Estimates, from a fitted model

# ML-estimated bulk modulus [GPa]; ML-estimated isotropic shear modulus [GPa]; ML-estimated mean atomic volume [Å³]; ML-estimated Debye temperature θ_D [K]; ML-estimated thermal conductivity [W/mK]
Br2O3 16.6 10.5 17.89 188 2.10
SrGa 32.3 18.7 31.4 232 11.3
Zn13N2 84 38.8 14.66 285 17.9
VZnAsO6 96 43.7 11.18 427 3.40
Eu2Hf2O7 180 93 13.28 437 2.76
tetragonal TlSn2Cl5 (I4/mcm, No. 140) 20.4 9.6 28.3 153 0.488
Na2Co(CO3)2 65 30.3 10.87 464 2.23
Ru0.91Co0.09O2 269 95 10.34 547 15.9
orthorhombic LiSc0.995Cr0.005GeO4 (Pnma, No. 62) 116 59 11.36 585 4.43
PGeTe 28.5 19.0 25.8 216 3.05
Mg0.3Fe0.7O (Fm-3m) 155 68 9.90 552 6.4
MgBe3Zn3Rh2S10 89 40.4 17.36 382 3.11
Ba(ClO3)2 26.7 11.0 16.24 234 1.56
Zn(ClO3)2 20.9 13.0 14.31 272 1.63
Fe0.6Ir0.4 211 89 13.25 344 33.0
La7Pt3 47.2 15.8 30.3 161 0.87
Mg9Mn5FeTe12S5 40.1 15.0 27.9 204 1.34
cubic TbFe4As12 (Im-3, No. 204) 125 87 16.69 414 2.92
LuInPd2 118 39.4 18.34 231 31.7
Nd2CrSb4 74 31.7 25.9 217 7.2
Ba3(IO4)2 47.0 22.3 18.42 239 1.22
Si0.8Ge0.2S2 24.1 15.3 23.6 294 3.38
Au4.9Al0.1Mo2 196 48.7 16.31 208 14.4
monoclinic Li3As11 (C2/c, No. 15) 31.1 19.2 22.2 250 2.72